Learned estimates of DFT results

ML-r²SCAN+rVV10 with HSE06 band edges predicts that ML WSi2N4/TaN(110) (remark: this method failed a lab check) has an electron barrier of 0.46 eV.

ML-r²SCAN+rVV10 with HSE06 band edges predicts that ML MoSSe (Se side down)/NbN(100) (remark: this method failed a lab check) has an electron barrier of 0.35 eV.

ML-r²SCAN+rVV10 with HSE06 band edges predicts that ML ZrS3/ZrSiTe (remark: this method failed a lab check) has an electron barrier of 0.29 eV.

ML-r²SCAN+rVV10 with HSE06 band edges gives ML α-In2Se3 (octahedral In down)/VTe2 (remark: this method failed a lab check) an electron barrier of -0.16 eV.